Machine-learning estimates, not calculations

Calculations on YPt3 (111)/W2C (010) with ML-predicted r²SCAN+rVV10 yield a work of separation of 4.4 J m⁻².

With ML-predicted r²SCAN+rVV10, we obtain for Cr(110) on CeO2(110) (fluorite structure) (remark: this method failed a lab check: a work of adhesion's change between two substrates) a work of separation of 2.7 J m⁻².

With ML-predicted r²SCAN+rVV10, we obtain for P4/nmm Ta2Se(001) on P4/nmm BaHI(001) (remark: this method failed a lab check: work of separation) a work of separation of 0.2 J m⁻².

Calculations on Cu3Au (111)/Fe4N (110) with ML-predicted r²SCAN+rVV10 yield a work of separation of 2.9 J m⁻².

With ML-predicted r²SCAN+rVV10, we obtain for tetragonal MoO2 (101)/Er (10-11) a work of separation of 4.8 J m⁻².

With ML-predicted r²SCAN+rVV10, we obtain for I4/mmm In(001) on R-3m Bi2GeTe4(0001) (remark: this method failed a lab check: work of separation) a work of separation of 0.4 J m⁻².

With ML-predicted r²SCAN+rVV10, we obtain for TaAs2 (20-1)/monoclinic Ga2O3 (100) (remark: this method failed a lab check: work of separation) a work of separation of 0.4 J m⁻².

With ML-predicted r²SCAN+rVV10, we obtain for SnF4 (001)/SrS (100) a work of separation of 0.5 J m⁻².

With ML-predicted r²SCAN+rVV10, we obtain for AlTaO4 (010)/OsSi (110) a work of separation of 1.5 J m⁻².

With ML-predicted r²SCAN+rVV10, we obtain for Fm-3m Th(111) on R-3m RbErS2(10-11) (remark: this method failed a lab check: work of separation) a work of separation of 1 J m⁻².

Calculations on Cu2CdGeS4 (010)/SbI3 (0001) with ML-predicted r²SCAN+rVV10 yield a work of separation of 0.2 J m⁻².

Calculations on HfW2 (100)/Cu2CdSnS4 (001) with ML-predicted r²SCAN+rVV10 (remark: this method failed a lab check: work of separation) yield a work of separation of 3.8 J m⁻².